Task: estimate the ML-DFT (r2SCAN) result for Co6Ga8Rb (P4/mmm).
Answer: inverse volume compressibility 54 GPa

Task: estimate the ML-r2SCAN+U result for the (01-1) surface of Co2La2O5 (P-1) (from the bulk band edges).
Answer: E_vac − E_CBM 2.24 eV